Machine-learning estimates, not calculations

[ML-estimated hybrid DFT (HSE06)] ferroelectric orthorhombic HfO2, substitutional strontium on the hafnium site next to substitutional calcium on the hafnium site: binding energy (positive if they attract) (between neutral defects) = 0.94 eV